Values estimated by a neural network for real and hypothetical materials.

* monolayer ZrNCl/VSe2 interface: ML-r²SCAN+rVV10 W_ad (unrelaxed) 0.24 J m-2
* monolayer α-In2Se3 (octahedral In down)/NbS2 interface: ML-r²SCAN+rVV10 W_ad (unrelaxed) 0.27 J m-2